Machine-learning estimates, not calculations

orthorhombic SrNbO$_3$(010) on top of monoclinic La$_2$Si$_2$O$_7$(001) was studied in estimated r2SCAN+rVV10 (remark: this method failed a lab check: work of separation), where its work of separation equals 1.41 J/m².

hexagonal ThNi$_2$(10-10) on top of orthorhombic K$_2$S$_3$(110) was studied in estimated r2SCAN+rVV10 (remark: this method failed a lab check: work of separation), where its work of separation equals 1.7 J/m².

rhombohedral ZnSnF$_6$(01-12) on top of orthorhombic TlF(100) was studied in estimated r2SCAN+rVV10, where its work of separation equals 0.3 J/m².

Within estimated r2SCAN+rVV10, cubic ZnAl$_2$S$_4$(100) on top of cubic Ca$_3$BiN(110) is found to have a work of separation of 0.8 J/m².